Surrogate-model predictions for known or invented materials (not calculations)

a-GeSbSeS (atomic ratio Ge:Sb:Se:S = 57:9:13:21) was studied in ML-r²SCAN+rVV10 (remark: a learned potential made the glass), where its density equals 4.62 g/cm³.